# Estimates from a network trained on simulations for known or invented materials

We ran ML-DFT (r2SCAN) on Ca7ScGa8Ru8 (R3m) and found that its resistivity times mean free path along worst axis is 47.1 ×10⁻¹⁶ Ω m².

When VMo2AlC2 (P63/mmc) is calculated with ML-DFT (r2SCAN), the highest phonon frequency is 726 cm-1.